Estimates, from a fitted model

For each compound: ML-estimated bandgap [eV]; ML-estimated formation enthalpy [eV/atom]; ML-estimated relative permittivity; ML-estimated volume per atom [Å³]
CuAl0.68Ga0.32Te2, 1.7 -0.42 10 27.0
Pnma Mg1.9Pb0.1SiO4, 6.7 -3.1 8 10.66
Tm(TlTe)3, 0.73 -0.69 30 32.9
Sr2SiS4, 3.9 -1.8 11 24.4
Cs2.8Rb0.2Sb2I9, 2.0 -1.0 14 46.2
Pt0.97Te0.2S1.8, 0.9 -0.34 19 19.26
Cu1.94Co0.05Zn1.03Sn0.99Se4, 1.1 -0.48 13 23.1
Zn2.97Cd0.03Dy2P4S16, 2.9 -0.9 10 22.5